Machine-learning estimates, not calculations

monoclinic ZrO2, In_Zr substitution next to substitutional N on the O sublattice
functional: ML-predicted HSE06
remark: shallow levels aren't counted
ε(+3/+2) above the valence band maximum: 1.76 eV

4H-SiC [P63mc], complex of substitutional I on the C sublattice and a H atom at an interstitial site
functional: ML-predicted HSE06
remark: shallow levels aren't counted
+4/+2 level, VBM-referenced: 0.18 eV

α-Al2O3, one Ni atom in an interstitial position as a nearest neighbour of the Ca-on-Al substitution
functional: ML-estimated HSE06
remark: shallow levels aren't counted
transition level above valence band (+3/+2): 0.38 eV

α-quartz SiO2, one Ca atom in place of a host Si atom with S at a site normally held by O as its nearest neighbour
functional: surrogate HSE06
remark: shallow levels aren't counted
transition level above valence band (-1/-2): 4.55 eV

silicon, N interstitial as a nearest neighbour of a vacancy left by a missing Si atom
functional: ML-predicted HSE06
remark: shallow levels aren't counted
0/-1 level relative to the VBM: 0.78 eV

baddeleyite-type HfO2, Ti in place of one Hf atom beside Ta replacing a Hf atom
functional: ML-HSE06
remark: shallow levels aren't counted
transition level above valence band (0/-1): 4.78 eV

HfZrO4 [Pc], Al_Hf substitution paired with a vacancy on the oxygen site, an ordered alloy
functional: ML-estimated HSE06
remark: shallow levels aren't counted
ε(+2/+1) − E_V: 0.68 eV